Rough figures, taken from calculations and perturbed at random

Crystal; Case; Method; Remark; Result
monoclinic HfO2; first-neighbour pair formed by a single Ti atom replacing Hf and an interstitial N atom; approximate HSE06; Ti_Hf–N_i can rearrange into a lower defect; transition level for +2/+1 relative to the VBM 1.65 eV
theta-Al2O3; Si at a site normally held by Al with Ga substituting for Al as its nearest neighbour; approximate HSE06; -; thermodynamic charge transition level (+1/-1) from the valence band 5.6 eV